Estimated by a model fitted to DFT

{"compound": "CuZn(110) on TiO2(100) (rutile structure)", "method": "ML-r2SCAN+rVV10", "remark": "this method failed a lab check: a work of adhesion's change between two substrates", "interfacial work of separation [J/m2]": 0.57}
{"compound": "TiRe(111) (Pm-3m) on top of GeTe(11-20) (R3m)", "method": "ML-r2SCAN+rVV10", "remark": "this method failed a lab check: work of separation", "interfacial work of separation [J/m2]": 3.3}
{"compound": "R3m GeTe(11-20) on P42/mnm ZnF2(101)", "method": "ML-r2SCAN+rVV10", "interfacial work of separation [J/m2]": 0.4}
{"compound": "C(0001) (P6_3/mmc) on top of SrMg2N2(0001) (P-3m1)", "method": "ML-r2SCAN+rVV10", "remark": "this method failed a lab check: work of separation", "interfacial work of separation [J/m2]": 0.55}
{"compound": "Te2O5(001) (P2_1) on top of MgSb2O6(101) (P4_2/mnm)", "method": "ML-r2SCAN+rVV10", "interfacial work of separation [J/m2]": 1.35}
{"compound": "C(0001) (P6_3/mmc) on top of Ba3V2O8(0001) (R-3m)", "method": "ML-r2SCAN+rVV10", "remark": "this method failed a lab check: work of separation", "interfacial work of separation [J/m2]": 0.3}
{"compound": "ScNi2(111) (Fd-3m) on top of MoP(10-10) (P-6m2)", "method": "ML-r2SCAN+rVV10", "interfacial work of separation [J/m2]": 3.9}
{"compound": "Pnma YScO3(001) on Pnma LaCrO3(001)", "method": "ML-r2SCAN+rVV10", "interfacial work of separation [J/m2]": 3.17}
{"compound": "Ti3AlN(100) (Pm-3m) on top of AuBr(001) (P4_2/ncm)", "method": "ML-r2SCAN+rVV10", "remark": "this method failed a lab check: work of separation", "interfacial work of separation [J/m2]": 1.39}
{"compound": "Fm-3m Ni(111) on P4/nmm PrSF(001)", "method": "ML-r2SCAN+rVV10", "remark": "this method failed a lab check: work of separation", "interfacial work of separation [J/m2]": 1.85}
{"compound": "Fm-3m NdTe(100) on Cmcm ScGe(111)", "method": "ML-r2SCAN+rVV10", "interfacial work of separation [J/m2]": 1.12}
{"compound": "Nb2C(201) (Pnma) on top of PtS(110) (P4_2/mmc)", "method": "ML-r2SCAN+rVV10", "remark": "this method failed a lab check: work of separation", "interfacial work of separation [J/m2]": 3.48}
{"compound": "YSi2(10-10) (P6/mmm) on top of Na(100) (Im-3m)", "method": "ML-r2SCAN+rVV10", "interfacial work of separation [J/m2]": 0.97}
{"compound": "NbPd3(112) (I4/mmm) on top of LiCoO2(10-14) (R-3m)", "method": "ML-r2SCAN+rVV10", "remark": "this method failed a lab check: work of separation", "interfacial work of separation [J/m2]": 2.47}
{"compound": "ScPt3(100) (Pm-3m) on top of WC(10-10) (P-6m2)", "method": "ML-r2SCAN+rVV10", "interfacial work of separation [J/m2]": 5}
{"compound": "CoPt(101) (P4/mmm) on top of Ta2N(11-2-1) (P-31m)", "method": "ML-r2SCAN+rVV10", "interfacial work of separation [J/m2]": 4.25}